Estimated by a model fitted to DFT

With ML-estimated HSE06, we obtain for a vacancy of Hf next to interstitial Cr in m-HfO2 (remark: shallow levels aren't counted) a ε(-1/-2) − E_V of 2.99 eV.
With surrogate HSE06, we obtain for a nearest-neighbor pair of Ti on the La site and Ta at a La site in hexagonal La2O3 (remark: shallow levels aren't counted) a transition level above valence band (+2/+1) of 4.15 eV.
Calculations on a single Be interstitial with Br occupying one N site as its nearest neighbour in wurtzite AlN with surrogate HSE06 (remark: shallow levels aren't counted) yield a thermodynamic charge transition level (+4/+2) from the valence band of 2.69 eV.
With estimated HSE06, we obtain for the Ga vacancy next to S substituting for P in zinc-blende GaP (remark: shallow levels aren't counted) a ε(-1/-2) above the valence band maximum of 0.79 eV.
Calculations on Sb on Zr's site next to interstitial O in monoclinic ZrO2 (P21/c) with estimated HSE06 (remark: shallow levels aren't counted) yield a E(-1/-3) − E_VBM of 3.83 eV.
With estimated hybrid DFT (HSE06), we obtain for the complex formed by a vanadium interstitial defect and antisite Ga on the O sublattice in monoclinic Ga₂O₃ (remark: shallow levels aren't counted) an E(7+/6+) - E_VBM of 0.82 eV.
Calculations on the Al_Hf-W_Hf complex in Hf0.5Zr0.5O2 in hafnia's polar orthorhombic form, with Hf and Zr in alternate (001) planes with ML-estimated HSE06 (remark: shallow levels aren't counted) yield a 0/-1 level, VBM-referenced of 3.73 eV.
With ML-predicted HSE06, we obtain for a Ge atom occupying a Cd site next to interstitial Fe in zinc-blende CdTe (F-43m) (remark: shallow levels aren't counted) a transition level for +2/+1 relative to the VBM of 0.57 eV.
Calculations on the Mg_In-C_i complex in zinc-blende InP with surrogate HSE06 (remark: shallow levels aren't counted) yield an energy of the 0/-1 transition above the valence band top of 1 eV.
With ML-predicted HSE06, we obtain for the nearest-neighbour pair of Mn on the Ga sublattice and C on the As sublattice in zinc-blende GaAs (remark: shallow levels aren't counted) a 0/-1 ionization level above the VBM of 0.42 eV.
With ML-predicted HSE06, we obtain for an antimony atom occupying a silicon site next to zirconium replacing a hafnium atom in HfSiO4 (I41/amd) (remark: shallow levels aren't counted) a thermodynamic -2/-3 level above the valence band of 7.11 eV.
With surrogate HSE06, we obtain for the Ge_B-Zr_B pair in cubic BN (remark: shallow levels aren't counted) a ε(+2/+1) − E_V of 3.78 eV.